Predictions of a model fitted to DFT for real and hypothetical materials (not calculations)

formula  space group  theory  phonon-limited resistivity at 300 K [μΩ cm]
Zr3CSeN  P4/mmm  ML-r2SCAN  33
Ru3SeO2  P3121, no. 152  ML-PBEsol  67
LiBaGe2  Pnma  ML-r2SCAN  48
LaFe2CuGa2  Cmmm, no. 65  ML-r2SCAN  50
Y3Ag4Mg4  Immm, no. 71  ML-r2SCAN  30
La2MnZnN  P4/mmm, no. 123  ML-PBEsol  60
Sc4RuN3  R-3m, no. 166  ML-r2SCAN  25
LuHfSi  Pnma, no. 62  ML-r2SCAN  76
Sr2Cu3Ag3P5  C2/m, no. 12  ML-r2SCAN  37
In2Sn2PtRh  Fm-3m, no. 225  ML-r2SCAN  12
Ru4Cu  P-3m1, no. 164  ML-PBEsol  10
Sr4SiC3  P63/mmc, no. 194  ML-PBEsol  50